These calculated values have been blurred a little, so none is exact

We ran approximate r2SCAN on Sb_int carrying total charge +1 in BN (P63/mmc) (hexagonal, unpaired electrons: 2) and found that its migration barrier (within the (0 0 1) plane) is 0.38 eV.
When Si substituting for Hf and a single O vacancy side by side in ferroelectric orthorhombic HfO2 is calculated with approximate HSE06, the E(0/-1) − E_VBM is 4.57 eV.
When a B atom occupying a Si site next to an Y atom occupying a Hf site in zircon-type HfSiO4 is calculated with approximate HSE06, the energy of the -1/-2 transition above the valence band top is 1.59 eV.
When He interstitial carrying total charge 0 in InGaAs2 (ordered zinc-blende) is calculated with approximate r2SCAN, the rate-limiting migration barrier (within the (0 0 1) plane) is 0.7 eV.
We ran approximate HSE06 on Ga on Si's site next to P on C's site in 4H-SiC and found that its binding energy for Ga_Si(-1) + P_C(+1) → Ga_Si–P_C(0) is 0.3 eV.
We ran approximate HSE06 on the first-neighbour pair formed by Nb on the Zr sublattice and the Cl-on-O substitution in monoclinic ZrO2 (remark: the host may rearrange around Cl_O(+3)) and found that its binding energy (Fermi level at the host's own trapped hole's level) is -0.58 eV.
When C on O's site next to Ge on Al's site in α-Al2O3 is calculated with approximate HSE06 (remark: C_O–Ge_Al(+5) may not be converged; C_O(+4) may not be converged), the charge-conserving binding energy for C_O(+4) + Ge_Al(+1) → C_O–Ge_Al(+5) is -1.62 eV.
We ran approximate HSE06 on a P atom occupying a Si site in β-Si3N4 and found that its ε(+1/-1) − E_V is 4.06 eV.
We ran approximate HSE06 on As on the N sublattice immediately neighbouring one Ca atom in place of a host Ga atom in wurtzite GaN (P63mc) (remark: As_N–Ca_Ga can rearrange into a lower defect) and found that its transition level above valence band (+3/+2) is 0.2 eV.
We ran approximate HSE06 on H on interstitial sites, q = +1 in SiO2 (P3221) (α-quartz) and found that its activation energy for migration (along [0 0 1]) is 0.06 eV.
We ran approximate HSE06 on the O_As-V_As complex in ZB GaAs (remark: the host may rearrange around O_As–v_As(0); O_As–v_As can rearrange into a lower defect; v_As can rearrange into a lower defect) and found that its neutral-state association energy is 1.27 eV.
When B on Si's site next to interstitial Mn in silicon is calculated with approximate HSE06 (remark: at or just beyond a band edge in HSE06), the thermodynamic charge transition level (0/-1) from the valence band is 1.61 eV.
We ran approximate HSE06 on the S_P-V_P pair in zinc-blende InP and found that its binding energy (positive if they attract) (S_P(+1) + v_P(+1) → S_P–v_P(+2)) is -0.3 eV.
When the nearest-neighbour configuration of S on the C sublattice and the B_C substitutional defect in C (Fd-3m) is calculated with approximate HSE06, the transition level for +1/0 relative to the VBM is 3.46 eV.
We ran approximate HSE06 on the N-on-Se substitution paired with the N_Se substitutional defect at nearest-neighbour distance in 2H-WSe2 (P63/mmc) and found that its binding energy for all-neutral constituents is 0.03 eV.
When Ge on the Ga site next to Ti at a Ga site in beta-Ga2O3 (C2/m) is calculated with approximate HSE06, the +2/+1 charge-state transition energy above the VBM is 2.83 eV.
When Al migration by the vacancy mechanism in ZnO (P63mc) (wurtzite, on Zn's site, paired with a vacancy of Zn, charge -1) is calculated with approximate r2SCAN, the migration barrier (within the (0 0 1) plane) is 1.61 eV.